Estimated by a model fitted to DFT

ML-r2SCAN gives substitutional O on the W sublattice diffusing with a W vacancy in W in Im-3m (bcc) a rate-limiting migration barrier of 1.78 eV.
surrogate HSE06 predicts that Br_O with a neighbouring V_O with charge +1 in Sc2O3 in Ia-3 (bixbyite) has a migration energy of 3.11 eV.
surrogate HSE06 gives vacancy-mediated Si diffusion in InGaAs2 in P-4m2 (ordered zinc-blende, on As's site, paired with a vacancy of As, charge 0) a migration energy of 2.4 eV.
ML-r2SCAN predicts that Ru on interstitial sites carrying total charge +2 in zinc-blende GaP has a migration enthalpy of 1.4 eV.
estimated r2SCAN gives C interstitial carrying total charge +2 in zinc-blende BAs an energy barrier for diffusion (excluding formation) of 1.14 eV.
estimated r2SCAN gives diffusing As interstitials carrying total charge +3 in ZnSe in F-43m (zinc-blende) a hopping barrier for long-range diffusion of 1.04 eV.
surrogate r2SCAN gives Ni on interstitial sites in the +1 charge state in WSe2 (bulk 2H) a hopping barrier for long-range diffusion of 0.64 eV.
ML-estimated r2SCAN gives migration of interstitial niobium in ZrO2 in P42/nmc (tetragonal, charge +2) a diffusion barrier of 2.35 eV.
ML-predicted r2SCAN predicts that Hf_i in the +1 charge state in SiO2 (α-quartz) has a migration barrier of 1.02 eV.
estimated r2SCAN predicts that Al-site Cd with an adjacent Al vacancy, q = -4 in α-Al2O3 has a migration barrier of 2.45 eV.
ML-predicted HSE06 gives Cr in interstitial configuration in charge state 0 in β-Ga2O3 a migration barrier of 0.34 eV.
ML-DFT-r2SCAN predicts that vanadium hopping between interstitial positions in anatase O2Ti (q = +2) has a migration barrier of 1.06 eV.